Properties predicted by machine learning for real and hypothetical materials:

- amorphous Ge39As10Te37S14: ML-r2SCAN+D3 (remark: a learned potential made the glass) ΔE_form 0.01 eV per atom
- glassy Ga0.17Si0.25As0.18S0.4: ML-r2SCAN+D3 (remark: a learned potential made the glass) ΔE_form -0.36 eV per atom
- glassy aluminum magnesium scandium oxynitride (Mg/(Al+Mg+Sc) = 0.45, Sc/(Al+Mg+Sc) = 0.05, N/(N+O) = 0.21): ML-r2SCAN (remark: a learned potential made the glass) ΔE_form -2.56 eV per atom
- glassy Ge0.24As0.28Te0.32Se0.16: ML-r2SCAN+D3 (remark: a learned potential made the glass) ΔE_form 0.04 eV per atom
- glassy Ga0.08As0.27Sb0.13Te0.52: ML-r2SCAN+D3 (remark: a learned potential made the glass) ΔE_form 0.01 eV per atom
- glassy Si0.76Sr0.12Ti0.07Mg0.05O1.83: ML-r2SCAN (remark: a learned potential made the glass) ΔE_form -2.99 eV per atom
- glassy Ga0.03As0.26Te0.34Se0.37: ML-r2SCAN+D3 (remark: a learned potential made the glass) ΔE_form 0.01 eV per atom
- amorphous Si10N10Ga80: ML-r2SCAN+D3 (remark: a learned potential made the glass) ΔE_form -0.62 eV per atom
- amorphous Ga22Ge17Te61: ML-r2SCAN+D3 (remark: a learned potential made the glass) ΔE_form -0.12 eV per atom
- glassy silicon tantalum magnesium oxynitride (Ta/(Si+Ta+Mg) = 0.22, Mg/(Si+Ta+Mg) = 0.17, N/(N+O) = 0.23): ML-r2SCAN (remark: a learned potential made the glass) ΔE_form -2.42 eV per atom
- glassy Ga0.36Ge0.1Si0.21S0.33: ML-r2SCAN+D3 (remark: a learned potential made the glass) ΔE_form -0.38 eV per atom
- amorphous Sb23Ga28S49: ML-r2SCAN+D3 (remark: a learned potential made the glass) ΔE_form -0.45 eV per atom
- amorphous Si56Sr33Y11 oxide: ML-r2SCAN (remark: a learned potential made the glass) ΔE_form -3.18 eV per atom
- glassy Ge0.15Si0.1As0.26Te0.22Se0.27: ML-r2SCAN+D3 (remark: a learned potential made the glass) ΔE_form -0.04 eV per atom
- glassy Ga0.28Ge0.04Te0.36Se0.32: ML-r2SCAN+D3 (remark: a learned potential made the glass) ΔE_form -0.29 eV per atom
- glassy Al0.85Ge0.13Y0.02O1.57: ML-r2SCAN (remark: a learned potential made the glass) ΔE_form -2.97 eV per atom
- glassy Ga0.08As0.33Te0.38Se0.21: ML-r2SCAN+D3 (remark: a learned potential made the glass) ΔE_form -0.03 eV per atom
- glassy As0.29Sb0.18Se0.17S0.36: ML-r2SCAN+D3 (remark: a learned potential made the glass) ΔE_form -0.09 eV per atom
- glassy Ga0.73Te0.11S0.16: ML-r2SCAN+D3 (remark: a learned potential made the glass) ΔE_form -0.38 eV per atom
- amorphous Ge35As18Si15Se32: ML-r2SCAN+D3 (remark: a learned potential made the glass) ΔE_form -0.06 eV per atom
- amorphous Si89Y11 oxynitride with 17% N: ML-r2SCAN (remark: a learned potential made the glass) ΔE_form -2.61 eV per atom
- glassy As0.28Sb0.11S0.61: ML-r2SCAN+D3 (remark: a learned potential made the glass) ΔE_form -0.09 eV per atom
- glassy silicon lanthanum yttrium oxynitride (La/(Si+La+Y) = 0.39, Y/(Si+La+Y) = 0.21, N/(N+O) = 0.36): ML-r2SCAN (remark: a learned potential made the glass) ΔE_form -2.70 eV per atom
- amorphous S48As52: ML-r2SCAN+D3 (remark: a learned potential made the glass) ΔE_form -0.02 eV per atom